Machine-learning estimates, not calculations

Crystal  Method  Remark  W_sep [J/m²]
Bi(0001) [R-3m]/V2C(010) [Pbcn] stack  ML-r²SCAN+rVV10  -  1.9
AlAs(111)B [F-43m]/GaAs(111)B [F-43m] stack  ML-r²SCAN+rVV10  -  1.57
LuMg(100) [Pm-3m]/Ga2O3(10-11) [R-3c] stack  ML-r²SCAN+rVV10  this method failed a lab check: work of separation  3.72
Au(111) on LaScO3(100) (orthorhombic perovskite structure)  ML-r²SCAN+rVV10  this method failed a lab check: a work of adhesion's change between two substrates  0.93
Dy(0001) [P63/mmc]/Pt6Si5(001) [P21/m] stack  ML-r²SCAN+rVV10  -  4.28
ScPt(111) [Pm-3m]/HoRh(100) [Pm-3m] stack  ML-r²SCAN+rVV10  -  3.79
I4/mmm In(101) on Cmcm ZrSi(001)  ML-r²SCAN+rVV10  -  1.64
Ti3Se4(10-10) [P63/m]/Nb2Se3(10-1) [P21/m] stack  ML-r²SCAN+rVV10  -  1.61